ML estimates for real and hypothetical materials (not calculations).

[ML-r²SCAN] Gd4Ho9GaSn3Te9 [Pmma], (031) surface: surface energy γ = 0.70 J/m²